ML-DD-RSH-CAM predicts that a S antisite on the Br site in BiSBr (P4/nmm) (remark: further charges may be stable) has a trap level Et − Ev (+/0) of 0.7 eV.

ML-HSE06 hybrid DFT gives Rh in an interstitial position in Ba2CaAs2 (barium calcium arsenide) (Ibam) (remark: further charges may be stable) a trap level Et − Ev (+/0) of 0.5 eV.

ML-r2SCAN with HSE06 band edges gives N on O's site in Bi2O3 (R32) (remark: further charges may be stable) a trap level Et − Ev (+/0) of 0.8 eV.

ML-DD-RSH-CAM gives a C dopant on a N site in SrB9N (R-3m) (remark: further charges may be stable) a trap level Et − Ev (+/0) of 0.3 eV.

ML-r2SCAN+rVV10 with HSE06 band edges gives a Co dopant on an Er site in Er2MgSe4 (erbium magnesium selenide) (Fd-3m) (remark: further charges may be stable; 4f levels left out) a trap level Et − Ev (+/0) of 0.3 eV.

ML-HSE06 hybrid DFT predicts that a Mg dopant on an Er site in ErSc3O6 (erbium scandium oxide) (Ia-3) (remark: further charges may be stable; 4f levels left out) has a trap level Et − Ev (+/0) of 0.5 eV.

ML-HSE06 hybrid DFT predicts that an O interstitial in Al4PbO8 (aluminum lead oxide) (C2/m) (remark: further charges may be stable) has a trap level Et − Ev (+/0) of 1.4 eV.

ML-HSE06 hybrid DFT gives V on Ti's site in ZrTi15O32 (P-4m2) (remark: further charges may be stable) a trap level Et − Ev (+/0) of 1.9 eV.

ML-DD-RSH-CAM gives a Zn dopant on a Ti site in TiSn3O8 (titanium tin oxide) (Immm) (remark: further charges may be stable) a trap level Et − Ev (+/0) of 1.1 eV.

ML-HSE06 hybrid DFT predicts that a Pr dopant on a Ca site in CaY2S4 (calcium yttrium sulfide) (Pnma) (remark: further charges may be stable; 4f levels left out) has a trap level Et − Ev (+/0) of 2.5 eV.

ML-HSE06 hybrid DFT gives a Sn dopant on a Cd site in AgCd2AlS4 (silver cadmium aluminum sulfide) (I-42m) (remark: further charges may be stable) a trap level Et − Ev (+/0) of 1.5 eV.

ML-HSE06 hybrid DFT gives a W dopant on a Ge site in orthorhombic inverse perovskite Ca3GeO (Pnma) (remark: further charges may be stable) a trap level Et − Ev (+/0) of 0.1 eV.

ML-r2SCAN with HSE06 band edges predicts that a missing Ag atom in TlAgMg2S4 (thallium silver magnesium sulfide) (I-42m) (remark: further charges may be stable) has a trap level Et − Ev (+/0) of 0.3 eV.

ML-DD-RSH-CAM predicts that an O dopant on a P site in ReP2 (rhenium phosphide) (P21/c) (remark: further charges may be stable) has a trap level Et − Ev (+/0) of 0.5 eV.

ML-r2SCAN with HSE06 band edges gives a missing Zr atom in ZrTiIr2Sb2 (zirconium titanium iridium antimonide) (Pm) (remark: further charges may be stable) a trap level Et − Ev (+/0) of 0.3 eV.

ML-HSE06 hybrid DFT predicts that an Er antisite on the Cu site in KEr2Cu3Se5 (potassium erbium copper selenide) (Cmcm) (remark: further charges may be stable; 4f levels left out) has a trap level Et − Ev (+/0) of 1.8 eV.

ML-r2SCAN with HSE06 band edges predicts that an In antisite on the Se site in CaIn2Se4 (calcium indium selenide) (Cccm) (remark: further charges may be stable) has a trap level Et − Ev (+/0) of 1.8 eV.

ML-r2SCAN with HSE06 band edges gives Si on V's site in CuVO3 (R-3) (remark: further charges may be stable) a trap level Et − Ev (+/0) of 0.3 eV.

ML-HSE06 hybrid DFT predicts that a K interstitial in K5AsP2 (P63/mmc) (remark: further charges may be stable) has a trap level Et − Ev (+/0) of 0.7 eV.

ML-r2SCAN with HSE06 band edges predicts that F vacancy in KHfSe2F (P21/m) (remark: further charges may be stable) has a trap level Et − Ev (+/0) of 2.2 eV.

ML-HSE06 hybrid DFT gives F on O's site in CaCu2O4 (I41/a) (remark: further charges may be stable) a trap level Et − Ev (+/0) of 1.2 eV.

ML-HSE06 hybrid DFT predicts that a Ni dopant on a vanadium site in VPO2F6 (I-43m) (remark: further charges may be stable) has a trap level Et − Ev (+/0) of 0.9 eV.

ML-HSE06 hybrid DFT predicts that Cl on S's site in Na2S (Fm-3m) (remark: further charges may be stable) has a trap level Et − Ev (+/0) of 3.4 eV.

ML-r2SCAN with HSE06 band edges predicts that a Zn dopant on a Mg site in MgHg2Cd2Te5 (magnesium mercury cadmium telluride) (I-4m2) (remark: further charges may be stable) has a trap level Et − Ev (+/0) of 0.0 eV.